## AgMg2AlSe4 [I-42m], In on Mg's site
ML-DD-RSH-CAM results
remark: further charges may be stable
trap level Et − Ev (1+/0): 3.16 eV

## Ba3YTaI2O12 [C2/m], O vacancy
ML-HSE results
remark: further charges may be stable
trap level Et − Ev (1+/0): 1.89 eV

## MgHgSe2 [P-4m2], interstitial Hg
ML-HSE results
remark: further charges may be stable
trap level Et − Ev (1+/0): 1.53 eV

## MgCdTe2 [Cm, #8], Al_Mg defect
ML-r²SCAN+rVV10 with HSE06 band edges results
remark: further charges may be stable
trap level Et − Ev (1+/0): 2.34 eV

## Ba4Sn3O10 [I4/mmm, #139], O_i defect
ML-r²SCAN with HSE06 band edges results
remark: further charges may be stable
trap level Et − Ev (1+/0): 0.86 eV

## CdZnSi2P4 [I-4, #82], Ti_Cd defect
ML-HSE results
remark: further charges may be stable
trap level Et − Ev (1+/0): 0.93 eV

## Ag4HgGe2S7 [Cc], Ge vacancy
ML-HSE results
remark: further charges may be stable
trap level Et − Ev (1+/0): 0.69 eV

## Ba4MgSi2N6 [Fddd, #70], V_Si defect
ML-HSE results
remark: further charges may be stable
trap level Et − Ev (1+/0): 1.70 eV